Rough figures, taken from calculations and perturbed at random.

In this work, the transition level above valence band (+2/+1) for zinc substituting for yttrium (Zn$_\text{Y}$) in cubic Y$_2$O$_3$ (remark: the host may rearrange around Zn_Y(+1); the host may rearrange around Zn_Y(+2)) at the approximate HSE06 level is about -0.44 eV.
Within the approximate r2SCAN approximation, the transition level above valence band (+4/+3) for the nitrogen-vacancy pair (N$_\text{O}$–V$_\text{Al}$) in θ-Al$_2$O$_3$ (remark: N_O–v_Al(+4) may not be converged; N_O–v_Al can rearrange into a lower defect) takes the value about -0.50 eV.
We report the approximate HSE06 transition level above valence band (+1/0) for the sulfur-tungsten pair (S$_\text{O}$–W$_\text{Hf}$) in baddeleyite-type HfO$_2$ (remark: a level of S_O–W_Hf may be missing) as about 3.0 eV.
With exchange and correlation described by approximate HSE06, the transition level above valence band (+1/0) for the sulfur-silicon pair (S$_\text{Ge}$–Si$_\text{Ge}$) in diamond-cubic Ge is 0.3 eV.
The transition level above valence band (+1/-1) for Ge on Ga's site next to a vacancy of O in beta-Ga2O3 (C2/m) (remark: at or just beyond a band edge in HSE06), according to approximate r2SCAN, is 3.0 eV.
In this work, the transition level above valence band (+2/+1) for the vacancy-vacancy pair (V$_\text{Si}$–V$_\text{Si}$) in diamond cubic Si (Fd$\bar{3}$m, cubic) (remark: at or just beyond a band edge in HSE06) at the approximate HSE06 level is about -0.5 eV.
Note on N on O's site next to a vacancy of O in InGaZnO4 (P2/m, an ordered alloy) (remark: the host may rearrange around N_O–v_O(+7); N_O–v_O(+7) may not be converged; N_O–v_O(+6) may not be converged): transition level above valence band (+7/+6) with approximate HSE06 is 0.1 eV.
The approximate PBE0 transition level above valence band (+2/+1) for the fluorine-vacancy pair (F$_\text{O}$–V$_\text{Al}$) in rhombohedral AlLaO$_3$ (R$\bar{3}$c, rhombohedral) (remark: the host may rearrange around F_O–v_Al(+2); the host may rearrange around F_O–v_Al(+1)) is about 0.73 eV.
The approximate HSE06 data give the transition level above valence band (+4/+3) for the aluminum-nitrogen pair (Al$_\text{Ge}$–N$_\text{O}$) in rutile GeO$_2$ (remark: Al_Ge–N_O(+4) may not be converged; Al_Ge–N_O(+3) has rearranged away from the named sites) as about 0.11 eV.
